Predictions of a model fitted to DFT for materials that may not exist (not first-principles results).

Within ML-r2SCAN meta-GGA, a neutral In monovacancy in In3 Ni2 in No. 164 (In-rich conditions) is found to have a change of net moment of 0.00 μB.
Within ML-r2SCAN meta-GGA, a neutral Pt vacancy in Y2PtGe3 in P6/mmm (Pt-rich) is found to have a change of net moment of 0.00 μB.
Within ML-r2SCAN+U, a neutral Ag vacancy in Ag2Ni(BO3)2 in P63/m (Ag-rich) is found to have a change of net moment of 0.49 μB.
Within ML-r2SCAN meta-GGA, a neutral Ge monovacancy in Al6 Ba3 Ge2 O16 in No. 2 (Ge-rich conditions) is found to have a change of net moment of 0.01 μB.
Within ML-r2SCAN meta-GGA, a neutral O monovacancy in Hf2 O7 Sc2 in No. 227 (O-rich conditions) is found to have a change of net moment of 0.01 μB.
Within ML-r2SCAN meta-GGA, a neutral Cu monovacancy in Bi2 Cu3 Te25 V12 in No. 1 (Cu-rich conditions) is found to have a change of net moment of -0.59 μB.
A neutral Co monovacancy in Co2 Ni1 Zr1 in No. 225 (Co-rich conditions) was studied in ML-r2SCAN meta-GGA, where its change of net moment equals -1.37 μB.
A neutral O monovacancy in double perovskite La2NiTiO6 (O-rich conditions) was studied in ML-r2SCAN+U, where its change of net moment equals 0.01 μB.